{"formula": "PtSe2(0001) [P-3m1] deposited on Ba3P2O8(0001) [R-3m]", "xc": "ML-r2SCAN+rVV10 with HSE06 band edges", "remark": "this method failed a lab check", "n-type barrier height [eV]": 5.56}
{"formula": "Co2Si(100) [Pnma] deposited on Cs2PbCl6(100) [Fm-3m]", "xc": "ML-r2SCAN+rVV10 with HSE06 band edges", "remark": "this method failed a lab check", "n-type barrier height [eV]": 0.37}
{"formula": "V2AlC(0001) [P63/mmc] deposited on TmNiSb(110) [F-43m]", "xc": "ML-r2SCAN+rVV10 with HSE06 band edges", "remark": "this method failed a lab check; 4f levels left out", "n-type barrier height [eV]": 0.13}
{"formula": "FeAl3Si2(001) [Pbcn] deposited on InAs(110) [F-43m]", "xc": "ML-r2SCAN+rVV10 with HSE06 band edges", "remark": "this method failed a lab check", "n-type barrier height [eV]": -0.37}
{"formula": "I4/mcm W5Si3(110) on Aea2 Si2CN4(100)", "xc": "ML-r2SCAN+rVV10 with HSE06 band edges", "remark": "this method failed a lab check", "n-type barrier height [eV]": 3.25}
{"formula": "P-6m2 WC(10-10) on Pnma CaH2(011), fit 3", "xc": "ML-r2SCAN+rVV10 with HSE06 band edges", "remark": "this method failed a lab check", "n-type barrier height [eV]": 1.92}
{"formula": "W(110) [Pm-3n] deposited on InGaSb2(001) [P-4m2] [zincblende (100)]", "xc": "ML-r2SCAN+rVV10 with HSE06 band edges", "remark": "this method failed a lab check", "n-type barrier height [eV]": 0.13}
{"formula": "PdAs2(110) [Pa-3] deposited on Bi2GeO5(110) [Cmc21], fit 2", "xc": "ML-r2SCAN+rVV10 with HSE06 band edges", "remark": "this method failed a lab check", "n-type barrier height [eV]": 0.98}
{"formula": "Re(10-10) [P63/mmc] deposited on KAlF4(102) [P4/mbm]", "xc": "ML-r2SCAN+rVV10 with HSE06 band edges", "remark": "this method failed a lab check", "n-type barrier height [eV]": 2.93}
{"formula": "Ag(110) [Fm-3m] deposited on Y2Si2O7(110) [C2/m]", "xc": "ML-r2SCAN+rVV10 with HSE06 band edges", "remark": "this method failed a lab check", "n-type barrier height [eV]": 2.40}
{"formula": "MoP2(010) [Cmc21] deposited on RbCaF3(110) [Pm-3m]", "xc": "ML-r2SCAN+rVV10 with HSE06 band edges", "remark": "this method failed a lab check", "n-type barrier height [eV]": 3.08}
{"formula": "MgPd(100) [Pm-3m] deposited on InGaO3(0001) [P63/mmc]", "xc": "ML-r2SCAN+rVV10 with HSE06 band edges", "remark": "this method failed a lab check", "n-type barrier height [eV]": -0.28}